* orthorhombic perovskite-structured LaInO3 (001)/Ga (010) interface: ML-r2SCAN+rVV10 with HSE06 band edges Schottky barrier to the conduction band 1.23 eV
* wurtzite-structured BeO (10−10)/CuPd (110) interface: ML-r2SCAN+rVV10 with HSE06 band edges Schottky barrier to the conduction band 5.64 eV
* SiO2 (111) (α-cristobalite type)/Re (0001) interface: ML-r2SCAN+rVV10 with HSE06 band edges Schottky barrier to the conduction band 4.54 eV
* In2O3 (01−12) (corundum type)/Nb (110) interface: ML-r2SCAN+rVV10 with HSE06 band edges Schottky barrier to the conduction band -0.65 eV
* Pt3Sn(111) on Mg-ended KMgF3(001) (cubic perovskite structure): ML-r2SCAN+rVV10 with HSE06 band edges Schottky barrier to the conduction band 5.10 eV
* fluorite-structured SrF2 (111)/Ir (001) interface: ML-r2SCAN+rVV10 with HSE06 band edges Schottky barrier to the conduction band 4.28 eV
* TiO2 (001) (brookite type)/Cu3Au (111) interface: ML-r2SCAN+rVV10 with HSE06 band edges Schottky barrier to the conduction band 0.59 eV
* CoAl(110) on Ca-ended CaZrO3(010) (orthorhombic perovskite structure): ML-r2SCAN+rVV10 with HSE06 band edges Schottky barrier to the conduction band 1.86 eV